formula & symmetry & system & functional & remark & result \\
\hline
V(110) on orthorhombic perovskite-type YAlO$_{3}$(100) & - & - & ML-r2SCAN+rVV10 with HSE06 band edges & - & n-type Schottky barrier height 2.5 eV \\
Rb$_{2}$Sc$_{6}$In$_{2}$AgTe$_{12}$ & P$\bar{3}$m1, No. 164 & - & ML-r2SCAN+rVV10 & - & E$_{form}$ -1.2 eV per atom \\
Si$_{0.74}$La$_{0.26}$O$_{1.055}$N$_{0.543}$ glass & - & - & an ML model of a learned potential & - & ρ 3.8 g/cm3 \\
BaBi$_{2}$Se$_{3}$O$_{9}$(TeO$_{3}$) & I4$_{1}$/a, No. 88 & (101) slab & ML-DFT (r2SCAN) & - & surface energy σ 0.4 J m⁻² \\
Rb$_{6}$Mg$_{3}$TiBr$_{16}$ & P6$_{3}$mc, No. 186 & - & ML-r2SCAN and r2SCAN+rVV10 & - & static dielectric constant 8 \\
Ge$_{4}$Te$_{70}$Se$_{26}$ glass & - & - & ML-r2SCAN with HSE06's shift & a learned potential made the glass; this method failed a lab check & predicted Tauc gap energy E$_{T}$ 0.6 eV \\
Ta$_{2}$Cr$_{4}$Sn$_{2}$Ge$_{4}$O$_{21}$ & P$\bar{1}$, No. 2 & - & ML-hybrid DFT (HSE06) & - & clamped-ion dielectric permittivity ε(∞) 4.4 \\
interface of AlSb with In$_{0.5}$Al$_{0.5}$P, coherently strained to (001)-oriented GaAs & - & - & ML-HSE06+SOC & this method failed a lab check & valence band discontinuity ΔE$_{v}$ (positive if higher in AlSb) 1.5 eV \\
CuHf$_{6}$O$_{13}$ & P$\bar{1}$, No. 2 & neutral vacant O site, oxygen-rich environment & ML-DFT (r2SCAN) & - & E$_{form}$ 3.6 eV \\
KF(100)/rhombohedral Al$_{2}$O$_{3}$(01$\bar{1}$2) stack & - & - & ML-r2SCAN+rVV10 with HSE06 band edges & - & valence band discontinuity ΔE$_{v}$ (positive if higher in KF) -2.9 eV \\
TaNbIr5Zn2 & C2/m & - & ML-DFT (r2SCAN) & - & G 113 GPa \\
Mn$_{2}$VS$_{6}$ & C2/m, No. 12 & - & ML-r2SCAN+rVV10 & - & E$_{form}$ -0.8 eV per atom \\
TmAg₂Ge₃ & P6/mmm & (101̄0) slab & ML-DFT (r2SCAN) & - & surface energy σ 0.6 J m⁻² \\
Na5TcO6 & C2/m & neutral Tc vacancy, Tc-rich & ML-DFT (r2SCAN) & - & E$_{form}$ 11.1 eV \\
amorphous Ge33As15Si9Se43 & - & - & an ML model of a learned potential & - & ρ 4.3 g/cm3 \\
Sr2BiSbO6 & Cmcm & - & ML-DFT (r2SCAN) & - & predicted E$_{gap}$ 2.7 eV \\
TiCr2Au & I41/acd & - & ML-DFT (r2SCAN) & - & plasma frequency ω$_{p}$ 2.9 eV \\
Ba$_{2}$Si$_{3}$O$_{8}$ & P2$_{1}$/c, No. 14 & As at the Si position, in the growth limit that most favours this defect & ML-r2SCAN with HSE06 band edges & further charges may be stable & formation energy with the Fermi level at midgap 1.2 eV \\
La12SnCu5 & Immm & - & ML-DFT (r2SCAN) & - & plasma frequency ω$_{p}$ 1.8 eV \\
amorphous In57Zn26Sn17 oxide & - & - & ML-DFT (r2SCAN) & a learned potential made the glass & DC dielectric constant 15 \\
CaNb$_{2}$O$_{4}$(010) grown on Ba$_{2}$ZnN$_{2}$(101), lattice match 3 & - & - & ML-r2SCAN+rVV10 & this method failed a lab check & work per unit area to separate the interface into two free surfaces 1.9 J m⁻² \\
W$_{6}$BI$_{17}$ & C2, No. 5 & - & ML-r2SCAN+U+rVV10 & - & predicted E$_{gap}$ 1.6 eV \\
34.2Ta$_{2}$O$_{5}$·33.6HfO$_{2}$·32.2SiO$_{2}$ glass & - & - & ML-r2SCAN with HSE06's shift & a learned potential made the glass; this method failed a lab check & predicted Tauc gap energy E$_{T}$ 5.0 eV \\
interface of In$_{0.1875}$Al$_{0.0625}$Ga$_{0.75}$Sb with Ge, coherently strained to (001)-oriented ZnSe & - & - & ML-HSE06+SOC & this method failed a lab check & conduction band discontinuity ΔE$_{c}$ (positive if higher in Ge) 0.0 eV \\